# Neural-network predictions for materials that may not exist

MgHfF₆ [R3̄] by ML-DFT-HSE06 → predicted Eg 9.8 eV
GaHfF₅ [C2/c] by ML-DFT-HSE06 → predicted Eg 5.2 eV
SrLaAsO₄F₂ [Pc] by ML-DFT-HSE06 → predicted Eg 6.5 eV
Na₃PaSn₂Te₆ [C2/m] by ML-DFT-HSE06 → predicted Eg 1.3 eV
Mg₂As₂Pd₁₇Au₅ [Cmmm] by ML-DFT-HSE06 → predicted Eg 0.0 eV
Zr₇GeO₈Se₈ [R3] by ML-DFT-HSE06 → predicted Eg 1.9 eV
Sr₂HfTcO₆ [Fm3̄m] by ML-DFT-HSE06 → predicted Eg 2.5 eV
W₃MoS₆Se₂ [P6̄m2] by ML-DFT-HSE06 → predicted Eg 1.2 eV